# Values estimated by a neural network for real and hypothetical materials

ML-r2SCAN with HSE06 band edges gives C on S's site in NaCuTiS3 in Pnma (remark: further charges may be stable) a transition level above valence band (0/-1) of 0.20 eV.